# Approximate values from a learned model for materials that may not exist (not simulated directly)

Task: estimate the ML-r2SCAN+rVV10 result for calcium phosphide (Ca8P5) (P-4m2).
Answer: estimated bandgap energy 0.0 eV

Task: estimate the ML-r2SCAN result for Pu4GeTe2 (I4_1/amd).
Answer: enthalpy of formation -1.1 eV atom⁻¹

Q: What does ML-r2SCAN+rVV10 with HSE06 band edges give for an Ag(111)/AgCd2GaS4(010) Schottky contact (remark: this method failed a lab check)?
A: The n-SBH is 0.8 eV.

Q: What does ML-r2SCAN give for a-InAsSe (atomic ratio In:As:Se = 11:21:68) (remark: a learned potential made the glass)?
A: The total dielectric constant (electronic + ionic) is 14.

Q: What does ML-r2SCAN+rVV10 give for Pt(111) in contact with Pd2Si(0001) (remark: this method failed a lab check)?
A: The work of separation W_sep is 3.5 J/m2.

Task: estimate the ML model of a dielectric-dependent hybrid with spin–orbit coupling result for the PbHfxSn1−xO3 (x = 0.75)–Ba0.5Pb0.5Hf0.25Ti0.75O3 heterointerface grown on KNb0.5Sb0.5O3(001) (remark: this method failed a lab check).
Answer: valence-band edge of PbHf0.75Sn0.25O3 above that of Ba0.5Pb0.5Hf0.25Ti0.75O3 0.1 eV

Q: What does ML-HSE06 with spin-orbit coupling where it matters give for Cr6Cd4Te3SeS9 (Pmm2)?
A: The CBM effective mass is 0.6 m_0.

Q: What does ML-r2SCAN+rVV10 give for Li3CrAs6Rh2Se14S7 (Pmmn)?
A: The CBM effective mass is 1.6 m_0.